Estimates for ideal, clean interfaces

crystal & method & work of separation [J/m²] \\
\hline
TiRe (100) (Pm$\bar{3}$m) deposited on SrRuO$_3$ (100) (Pnma) & ML-estimated r2SCAN+rVV10 & 3.5 \\
Ni$_3$B (010) (Pnma) deposited on NbRu (110) (P4/mmm) & ML-estimated r2SCAN+rVV10 & 5.2 \\
V$_3$Sb (100) (Pm$\bar{3}$n) deposited on SrTl (111) (Pm$\bar{3}$m) & ML-estimated r2SCAN+rVV10 & 2.1 \\
NbGa$_3$ (001) (I4/mmm) deposited on MgB$_2$ (0001) (P6/mmm) & ML-estimated r2SCAN+rVV10 & 4.1 \\